Rough figures, taken from calculations and perturbed at random

## β-Si3N4 (P63/m), complex of Hf on the Si sublattice and the Al-on-Si substitution at nearest-neighbour separation
approximate HSE06 results
remark: some electrons of Al_Si–Hf_Si(-2) may be the host's own; some electrons of Al_Si–Hf_Si(-3) may be the host's own
transition level above valence band (-2/-3): 5.75 eV

## HfZrO4 (Pc), complex of C substituting for O and a single Ti atom replacing Hf at nearest-neighbour separation, an ordered alloy
approximate HSE06 results
+2/-2 charge-state transition energy above the VBM: 3.77 eV